A fitted model's guesses for materials that may not exist

| Compound | Space group | Method | Result |
|---|---|---|---|
| Y6LiTe5 | #12 | ML-r²SCAN+rVV10 | unscreened plasma energy of free electrons 2.77 eV |
| Sr4MgGe2Se9 | #164 | ML-HSE06 | estimated least direct gap with spin-orbit coupling 1.93 eV |